Surrogate-model predictions

bixbyite In2O3, Ta_In-Co_i pair
functional: ML-predicted HSE06
neutral-state association energy: -0.51 eV

Ge-I, Ru on Ge's site next to interstitial Fe
functional: estimated HSE06
remark: shallow levels aren't counted
position of the +1/0 level above the VBM: 0.47 eV

zinc-blende ZnTe, Ge atom at an interstitial site, q = +4
functional: ML-estimated HSE06
migration enthalpy: 1.36 eV

cubic BN, 1NN complex of the Se-on-N substitution with a single N vacancy
functional: ML-estimated HSE06
Fermi-level-dependent binding energy at mid-gap: -0.27 eV

tungstenite (WS2) (space group P63/mmc), In atom occupying a W site beside substitutional Ag on the W sublattice
functional: ML-HSE06
remark: shallow levels aren't counted
-2/-3 ionization level above the VBM: 1.07 eV

Si3N4 (space group P63/m), Zr on interstitial sites [+4], β-phase
functional: ML-predicted r2SCAN
migration energy: 0.69 eV

4H-SiC, B on Si's site next to Ba on Si's site
functional: ML-estimated HSE06
defect-pair binding energy for B_Si(-1) + Ba_Si(-2) → B_Si–Ba_Si(-3): -0.17 eV

Hf0.5Zr0.5O2 in hafnia's polar orthorhombic form, with Hf and Zr in alternate (001) planes, nearest-neighbor pair of P on the Hf site and a C atom occupying an O site
functional: surrogate HSE06
binding energy (attraction positive) for C_O(-2) + P_Hf(-3) → C_O–P_Hf(-5): 0.04 eV

zinc-blende BAs, nickel atom at an interstitial site beside tin in place of one boron atom
functional: ML-predicted HSE06
reaction energy gain for Sn_B(+1) + Ni_i(0) → Sn_B–Ni_i(+1): -0.06 eV

polar orthorhombic HfO2, La on Hf's site next to Re on Hf's site
functional: surrogate HSE06
remark: shallow levels aren't counted
ε(-3/-4) above the valence band maximum: 5.35 eV

hexagonal La2O3 (space group P-3m1), complex of one Ti atom in place of a host La atom and Ge on the La sublattice at nearest-neighbour separation
functional: ML-predicted HSE06
remark: shallow levels aren't counted
-3/-4 level relative to the VBM: 4.63 eV

low quartz (SiO2), single Zn atom replacing Si and Nb at a site normally held by Si on neighbouring sites
functional: ML-estimated HSE06
fixed-charge binding energy (q = +1): 0.94 eV

BeO (space group P63mc), interstitial P in the +5 charge state, wurtzite
functional: ML-predicted r2SCAN
diffusion barrier: 3.56 eV

zinc-blende InP (space group F-43m), complex of Hf at an In site and a missing P atom
functional: ML-HSE06
binding energy (positive if they attract) (Hf_In(+1) + v_P(+1) → Hf_In–v_P(+2)): -0.26 eV

CdTe (space group F-43m), 0 state of C atom at an interstitial site, zinc-blende
functional: estimated r2SCAN
activation energy for migration: 0.71 eV

AlN (space group P63mc), interstitial bromine diffusion, wurtzite, charge +3
functional: ML-estimated HSE06
migration barrier: 2.05 eV

zinc-blende GaP, Cu interstitial beside a vacancy on the P site
functional: ML-estimated HSE06
binding energy of the neutral pair: 2.59 eV

molybdenite (MoS2) (space group P63/mmc), single Li atom replacing Mo and the Si_Mo substitutional defect side by side
functional: estimated HSE06
remark: shallow levels aren't counted
ε(0/-1) − E_V: 0.2 eV

Cu2O (space group Pn-3m), Zr_int, q = +2, cuprite
functional: ML-r2SCAN
migration barrier: 0.98 eV

InGaZnO4 (space group P2/m), P_O substitutional defect and B occupying one Zn site on neighbouring sites, an ordered alloy
functional: ML-estimated HSE06
binding energy of the complex formed via B_Zn(+1) + P_O(0) → B_Zn–P_O(+1): 0.96 eV

β-Ga2O3, As substituting for O next to As substituting for O
functional: estimated HSE06
remark: shallow levels aren't counted
ε(+4/+2) − E_V: 1.4 eV

cubic Sc2O3, vacancy on the O site beside a Be atom occupying a Sc site
functional: ML-estimated HSE06
binding energy, neutral complex from neutral partners: 4.01 eV

MgO (space group Fm-3m), complex of substitutional Na on the Mg sublattice and P in place of one Mg atom
functional: ML-predicted HSE06
remark: shallow levels aren't counted
E(+2/0) − E_VBM: 3.3 eV

wurtzite GaN, O_N + V_N complex in charge state 0
functional: estimated r2SCAN
migration barrier: 4.22 eV

Si (elemental silicon), complex of N on a lattice site and vanadium at an interstitial site
functional: surrogate HSE06
binding energy (energy released on pairing) for (N$_\text{Si}$–vanadium$_\text{i}$)$^{+1}$ from N$_\text{Si}^{0}$ + vanadium$_\text{i}^{+1}$: 1.89 eV

corundum (Al2O3), substitutional Fe impurity at the Al site paired with vanadium in an interstitial position
functional: ML-estimated HSE06
binding energy Eb for neutral defects (> 0 is attractive): 3.65 eV

anatase TiO2, Bi atom at an interstitial site in the +5 charge state
functional: estimated r2SCAN
activation energy for migration: 2.14 eV

HfSiO4 (space group I41/amd), As_Si-Y_Si pair
functional: estimated HSE06
charge-conserving binding energy for As_Si(-1) + Y_Si(-1) → As_Si–Y_Si(-2): -0.12 eV

CuAu-I ordered InGaAs2 (space group P-4m2), Cu interstitial in the first coordination shell of an extra H atom between lattice sites, an ordered alloy
functional: estimated HSE06
binding energy with the Fermi level at mid-gap: -0.19 eV

SrTiO3, interstitial Al atom with charge +3, tetragonal
functional: ML-estimated r2SCAN
diffusion barrier: 1.22 eV

monoclinic ZrO2, C interstitial next to the Y-on-Zr substitution
functional: surrogate HSE06
remark: shallow levels aren't counted
location of ε(-2/-3) above the valence band edge: 3.86 eV

α-SnO (space group P4/nmm), Li atom at an interstitial site beside a Nb_Sn substitution
functional: ML-predicted HSE06
binding energy (positive if they attract) (Nb_Sn(+1) + Li_i(+1) → Nb_Sn–Li_i(+2)): -0.18 eV